## monolayer α-In2Se3 (tetrahedral In down) on MoSi2(110)
ML-r²SCAN+rVV10 with HSE06 band edges results
remark: this method failed a lab check
electron barrier: 0.15 eV

## CdGaAlSiAs4 (I-4), temperature: 300
ML-r²SCAN+rVV10 results
mean lattice thermal conductivity with one isotope of each element at 300 K by the Boltzmann equation in r2SCAN: 13.5 W/(m K)